Estimates, from a fitted model

For each compound: ML-estimated band gap [electron-volts]; ML-estimated bulk modulus K [GPa]
Sr2Mg4P10Ge3Zn3: 1.45, 61
YSbNO2: 2.37, 90
BiSCl0.86I0.14: 1.80, 30
Nb3B4Rh3O18: 2.35, 150
NaAg0.95Li0.05Al10H10: 2.15, 40
Mo0.3Br0.7 (molybdenum bromide) [Im-3m, no. 229]: 2.39, 14
Sb0.73Bi1.27S3: 1.35, 34
Eu2FeSi2Se0.06S5.94O: 2.09, 52
Na8Ce2I18O53: 2.66, 30
Tm1.9Lu0.1O3 (thulium lutetium oxide): 5.42, 150
Cs0.4K0.6AsS2 [Cc]: 2.36, 14
Cs2BaS2O6: 5.75, 29
CuPdS4 (copper palladium sulfide): 0.78, 57
KHoSe2 (potassium holmium selenide): 3.17, 40
PrCuPbS3: 1.65, 52
La3Al0.05In0.95Ge0.5S7: 2.57, 59
Tb(InTe2)3: 0.70, 30
InAg0.4375Tl1.3125Sb5.75Se11: 0.98, 34
RbSbSe3: 1.61, 16
K3BiSbBr9: 2.34, 15
AlCl2.25F0.75: 7.54, 22
SnTe0.95S0.05: 0.24, 38
Ca2SmTaO6 (calcium samarium tantalum oxide): 4.52, 150
CdSi0.88Ge0.12As2: 1.41, 73